Surrogate-model predictions

When the W(100) (Pm-3n)/MgI₂(0001) (P-3m1) interface is calculated with surrogate r²SCAN+rVV10 (remark: this method failed a lab check: work of separation), the work of separation is 0.5 J/m².
When the Rb₂S₃(010) (Cmc2₁)/Ca₄Sb₂O(001) (I4/mmm) interface is calculated with surrogate r²SCAN+rVV10, the work of separation is 0.41 J/m².
When the SiTe₂(0001) (P-3m1)/Li₃P(10-10) (P6₃/mmc) interface is calculated with surrogate r²SCAN+rVV10 (remark: this method failed a lab check: work of separation), the work of separation is 0.4 J/m².
When the Sc₃InN(100) (Pm-3m)/Pd(111) (Fm-3m) interface is calculated with surrogate r²SCAN+rVV10, the work of separation is 4.31 J/m².
When the PaN(111) (Fm-3m)/Fe₃O₄(100) (Fd-3m) interface is calculated with surrogate r²SCAN+rVV10, the work of separation is 3.55 J/m².
When the TmOI(001) (P4/nmm)/CaS(100) (Fm-3m) interface is calculated with surrogate r²SCAN+rVV10, the work of separation is 0.39 J/m².
When the V₃B₂(100) (P4/mbm)/SrAs(10-10) (P-62m) interface is calculated with surrogate r²SCAN+rVV10 (remark: this method failed a lab check: work of separation), the work of separation is 2.36 J/m².
When the Ta₂Si(101) (I4/mcm)/Si(100) (Fd-3m) interface is calculated with surrogate r²SCAN+rVV10 (remark: this method failed a lab check: work of separation), the work of separation is 3.44 J/m².
When Cmc21 SrBi2Ta2O9(100) on Pnma CaZrO3(010) is calculated with surrogate r²SCAN+rVV10, the work of separation is 1.95 J/m².
When the Ta₃B₂(100) (P4/mbm)/YNiBi(100) (F-43m) interface is calculated with surrogate r²SCAN+rVV10 (remark: this method failed a lab check: work of separation), the work of separation is 3.44 J/m².
When the SrTl(110) (Pm-3m)/TiAlN₂(110) (P4/mmm) [rock salt (100)] interface is calculated with surrogate r²SCAN+rVV10, the work of separation is 0.85 J/m².
When the Nb₄O₅(201) (P4₂/nmc)/AgScSe₂(0001) (P-3m1) interface is calculated with surrogate r²SCAN+rVV10 (remark: this method failed a lab check: work of separation), the work of separation is 1.23 J/m².